To the reader: each result here is what a machine-learned model estimates the named functional would give, not a calculation or measurement. Some random noise has been added.

Checked the estimated HSE06 binding energy of the added interstitial for molybdenum at an interstitial site held at a vacant site bordered by four N in substitutional positions in diamond cubic Si (Fd-3m) (remark: all defects neutral) and got -0.24 eV.
The estimated r2SCAN functional places the interfacial dopant segregation energy for the CaGe/Ge(110) heterointerface hosting tin on the Ge sublattice (remark: an idealized interface) at 0.1 eV.
Method: estimated HSE06; property: sequential binding energy (energy with which the preformed neutral cluster holds one further neutral interstitial); structure: the defect in Si made by adding the zinc interstitial to a dopant-vacancy complex of composition Al2V; value: 3.2 eV.
Checked the estimated r2SCAN dopant segregation energy (positive if the dopant prefers the semiconductor interior to every interface site) for the nickel interstitial at the junction of LaZn4 (relaxed from COD 2018489) and Si(100) (remark: an idealized interface) and got about -1.8 eV.
The estimated HSE06 number for the complex binding energy (positive means attraction) for neutral pair from neutral constituents of Se on S's site next to Si on Mo's site in 2H-MoS2 (P63/mmc) is 0.2 eV.
With estimated HSE06, the E_bind (positive means attraction) for neutral pair from neutral constituents for Co on Si's site next to vanadium on Si's site in diamond cubic Si (Fd-3m) is about 2.30 eV.
As for Pd2Si(0001) (Fe2P structure) covered first with oxygen at a coverage of 1 ML and then with Tl(0001) (remark: this method has passed no lab check, and failed one on pairs that react), the separation energy per unit area (after relaxation, impurity kept on the side that minimizes the energy) with estimated r2SCAN+rVV10 comes out at 1.01 J/m^2.
In the estimated r2SCAN description of BaGe6 on Si(100) with one vanadium atom in an interstitial position at the interface (remark: an idealized interface), the interfacial segregation energy is -1.6 eV.
Next is NiAl(110) bonded to Ta2C(01-12) (anti-CdI2 structure) with a sheet density of 4.4e14 phosphorus atoms per cm² in between (remark: not checked against measurements), where estimated r2SCAN puts the relaxed work of separation at about 1.95 J/m^2.
Note that the estimated HSE06 binding energy (positive means attraction) for neutral pair from neutral constituents for the Ru(La)–Mg(La) center in hexagonal La2O3 is 0.7 eV.
In the case of Sn(100) on TiN(001) (rock salt structure) with 7.8 atoms/nm² of carbon where the two meet (remark: this method has passed no lab check, and failed one on pairs that react), the relaxed interfacial work of separation from estimated r2SCAN+rVV10 is about 1.3 J/m^2.
For reference, the estimated r2SCAN segregation energy (negative when the best interface site is more stable than a site inside the semiconductor) for one hydrogen atom in an interstitial position at an interface site in the HfH2/Si(111) stack (remark: an idealized interface) is about -1.44 eV.
For Al(001) in contact with B-ended AlB2(0001) (aluminium diboride structure) across an interface containing boron at 0.91 monolayer coverage (remark: this method has passed no lab check, and failed one on pairs that react), estimated r2SCAN+rVV10 gives the work of adhesion (energy per area to part the interface into relaxed surfaces, leaving the impurity where the energy is lower) as about 2.4 J/m^2.
[estimated r2SCAN+rVV10] The relaxed separation energy per unit area for the In(101)-on-Ta-ended TaB2(0001) (aluminium diboride structure) interface carrying hydrogen at a dose of 1.2e15 cm^-2 (remark: this method has passed no lab check, and failed one on pairs that react) is 1.2 J/m^2.
For the interface between Pt(111) and SrF2(110) (fluorite structure) containing 11.4 atoms/nm² of chromium (remark: not checked against measurements), estimated r2SCAN gives the relaxed work of adhesion as about 1.16 J/m^2.
